ML estimates for possibly hypothetical materials (not first-principles results).

formula & space group & system & method & remark & result \\
\hline
Zr₂InPbC (zirconium indium lead carbide) & P3̄m1 & - & ML-r2SCAN+rVV10 & - & estimated electronic band gap 0.00 eV \\
Tb2Mn3Cu9P7 & P-6 & - & ML-r2SCAN & - & enthalpy of formation -0.57 eV/atom \\
Na₂Li₄SeSF₂ & P3m1 & - & ML-r2SCAN+rVV10 & - & effective mass of electrons 0.42 m₀ \\
Nb & - & isolated Ta solute atom & ML-r2SCAN & - & heat of solution ΔH_sol from the pure element -0.01 eV \\
RaPrSiAs₄ & P1̄ & As(Si) & ML-HSE06 & further charges may be stable; 4f levels left out & (0/−1) acceptor level above the valence band 0.69 eV \\
Sc₅As₄Te & P1̄ & - & ML-r2SCAN & - & electrical resistivity at 300 K 20.3 μΩ cm \\
Pd₂SeSO₂ & P2₁ & temperature: 300 & ML-r2SCAN & - & r2SCAN-BTE orientationally averaged lattice thermal conductivity at 300 K in the isotopically pure limit 9.1 W m⁻¹ K⁻¹ \\
diamond(110) with an Ir₂Si overlayer & - & - & ML-r2SCAN with HSE06 band edges & this method failed a lab check & n-type Schottky barrier height 4.48 eV \\
PdGa3 & Cmcm & (131) surface & ML-r2SCAN & - & E_vac − EF 4.40 eV \\
Zr₅Si₃P & P6₃/mcm & - & ML-r2SCAN & - & incompressibility 142 GPa \\
monolayer ZrS2 on PdBi2 & - & - & ML-r2SCAN+rVV10 with HSE06 band edges & this method failed a lab check & n-type Schottky barrier height 0.28 eV \\
SrLa₂Al₁₈Ag₁₂ intermetallic & Cmmm & - & ML-r2SCAN & - & enthalpy of formation -0.22 eV/atom \\
rhombohedral MgPSe₃(0001) with a bcc V(110) overlayer & - & - & ML-r2SCAN+rVV10 with HSE06 band edges & this method failed a lab check & n-type Schottky barrier height 1.75 eV \\
InP/Al0.5625Ga0.4375As0.4375Sb0.5625 on InP(001) & - & - & ML-HSE06+SOC & this method failed a lab check & Ec(Al₀.₅₆₂₅Ga₀.₄₃₇₅As₀.₄₃₇₅Sb₀.₅₆₂₅) - Ec(InP) 0.74 eV \\
SnV4S8 & P1 & - & ML-r2SCAN+U and PBEsol+U & - & optical permittivity ε_opt 14.4 \\
Ca6Rh2In & Immm & - & ML-r2SCAN & - & incompressibility 36.0 GPa \\